Machine-learning estimates, not calculations

Formula, Functional, Remark, Work of separation [J/m²]
tetragonal Th2N2Te(101) with a cubic ScPt(111) overlayer, ML-estimated r2SCAN+rVV10, this method failed a lab check: work of separation, 1.5
bcc V(110) with a C15 LuIr2(100) overlayer, ML-estimated r2SCAN+rVV10, -, 4.9